Estimated by a model fitted to DFT

Crystal  Symmetry  System  Method  Result
zincite (zinc(II) oxide)  -  barium incorporated on the zinc sublattice paired with vanadium in an interstitial position  surrogate HSE06  complex binding energy (n-type limit, EF = Ec, > 0 is attractive) 0.11 eV
4H-SiC  -  fluorine replacing a silicon atom paired with substitutional oxygen on the carbon sublattice  estimated HSE06  fixed-charge binding energy (q = -2) 4.42 eV
diamond  -  Cl_i defect directly beside the Mg-on-C substitution  surrogate HSE06  binding energy (positive if they attract) (Mg_C(-1) + Cl_i(+1) → Mg_C–Cl_i(0)) 4.13 eV
zinc-blende InP  F-43m  gallium in place of one phosphorus atom next to interstitial nitrogen  ML-predicted HSE06  stabilization energy of the pair in Ga_P(0) + N_i(0) → Ga_P–N_i(0) 1.01 eV
hexagonal La2O3  -  1NN complex of Sn at a site normally held by La with the Ge-on-La substitution  ML-estimated HSE06  defect-pair binding energy for Ge_La(-3) + Sn_La(-1) → Ge_La–Sn_La(-4) 0.23 eV
ceria (CeO2)  -  nearest-neighbour configuration of the C_Ce substitutional defect and the Cu_i defect  estimated HSE06  binding energy in the neutral charge state 2.18 eV
monoclinic HfO2  -  Be on Hf's site next to F on O's site  ML-HSE06  binding energy in the neutral charge state 4.92 eV
alpha-GaN  -  nearest-neighbour pair of the F-on-N substitution and substitutional As on the N site  ML-estimated HSE06  binding energy of the neutral pair 0.84 eV
alpha-SnO  -  nearest-neighbour configuration of the K_Sn substitutional defect and Ti at a site normally held by Sn  ML-estimated HSE06  complex binding energy, K_Sn(-1) + Ti_Sn(0) + h⁺ → K_Sn–Ti_Sn(0) 0.17 eV
zinc-blende GaSb  -  Mn_Ga substitutional defect as a nearest neighbour of one Ga atom in place of a host Sb atom  ML-predicted HSE06  binding energy for E_F pinned at the valence band's top 0.61 eV
rock-salt MgO  -  complex of one As atom in place of a host O atom and the Y_Mg substitutional defect at nearest-neighbour separation  ML-predicted HSE06  binding energy (positive if they attract) (As_O(+2) + Y_Mg(+1) → As_O–Y_Mg(+3)) -0.64 eV
zinc-blende AlAs  -  P_As-S_As pair  estimated HSE06  binding energy, neutral complex from neutral partners 0.01 eV
tetragonal SrTiO3  I4/mcm  Cl_O-Ni_i pair  surrogate HSE06  energy released by the reaction Cl_O(+1) + Ni_i(0) → Cl_O–Ni_i(+1) -0.01 eV
cuprite Cu2O  -  Cl_O-F_O pair  ML-HSE06  reaction energy gain for Cl_O(+1) + F_O(-1) → Cl_O–F_O(0) 0.6 eV
alpha-quartz SiO2  -  F_i-Li_i pair  surrogate HSE06  binding energy at E_F = the conduction band's bottom -0.19 eV
SiGe, ordered as zinc blende (the real alloy is random)  -  Li_Si-H_i pair  ML-estimated HSE06  reaction energy gain for Li_Si(-1) + H_i(-1) → Li_Si–H_i(-2) 1.32 eV
silicon  -  Mn interstitial in the first coordination shell of interstitial Si  estimated HSE06  binding energy with pair and constituents neutral 2.36 eV
β-Ga2O3  -  S atom occupying an O site next to a Cu interstitial  ML-HSE06  energy gain upon S_O(+4) + Cu_i(+2) → S_O–Cu_i(+6) -1.74 eV
wurtzite AlN  -  I on N's site next to interstitial N  ML-HSE06  fixed-charge binding energy (q = -3) 1.53 eV
In0.5Ga0.5As, with In and Ga in alternate (001) planes (the real alloy is mostly random)  -  Mo substituting for In beside As at an In site  ML-HSE06  energy released by the reaction As_In(+1) + Mo_In(0) → As_In–Mo_In(+1) 0.32 eV
monoclinic ZrO2  -  C_Zr-C_Zr pair  surrogate HSE06  binding energy, neutral complex from neutral partners 1.35 eV
2H-WS2  P63/mmc  Sn_W-V_W pair  surrogate HSE06  binding energy of the neutral pair 0.96 eV
bixbyite In2O3  Ia-3  nearest-neighbor pair of substitutional Nb on the In sublattice and a C_O substitution  estimated HSE06  binding energy of the complex formed via C_O(+4) + Nb_In(+2) → C_O–Nb_In(+6) -2.56 eV
2H-MoS2  P63/mmc  Cu on Mo's site next to Se on S's site  ML-estimated HSE06  neutral-state association energy 0.13 eV
zinc-blende ZnS  F-43m  Fe replacing a Zn atom paired with substitutional Ta on the Zn sublattice  ML-HSE06  pair binding energy for a Fermi level at the conduction band's bottom 0.2 eV
rutile SnO2  -  nearest-neighbour configuration of Y occupying one Sn site and Zn substituting for Sn  surrogate HSE06  binding energy (positive if they attract) (between neutral defects) 1.28 eV
anatase TiO2  -  Mg occupying one Ti site immediately neighbouring substitutional B on the Ti site  ML-HSE06  binding energy (positive if they attract) (B_Ti(-1) + Mg_Ti(0) → B_Ti–Mg_Ti(-1)) 0.89 eV
rutile GeO2  -  single Li atom replacing Ge and the Ti_Ge substitutional defect on neighbouring sites  ML-estimated HSE06  binding energy for Li_Ge(-3) + Ti_Ge(0) → Li_Ge–Ti_Ge(-3) 0.23 eV
zircon, ZrSiO4  -  Y occupying one Zr site directly beside substitutional Ba on the Si site  surrogate HSE06  binding energy (positive if they attract) (between neutral defects) 1.37 eV
HfZrO4  Pc  one P atom in place of a host Hf atom immediately neighbouring Sc substituting for Hf, an ordered alloy  ML-HSE06  binding energy (positive if they attract) (P_Hf(-1) + Sc_Hf(-1) → P_Hf–Sc_Hf(-2)) 0.04 eV
diamond-cubic Ge  Fd-3m  complex of nitrogen at a germanium site and a C_i interstitial  surrogate HSE06  association energy for N_Ge(+1) + C_i(0) → N_Ge–C_i(+1) 2.54 eV
zinc-blende ZnTe  -  substitutional B on the Zn sublattice next to a Ge_Zn substitution  estimated HSE06  binding energy (positive if they attract) (B_Zn(+1) + Ge_Zn(0) → B_Zn–Ge_Zn(+1)) 0.3 eV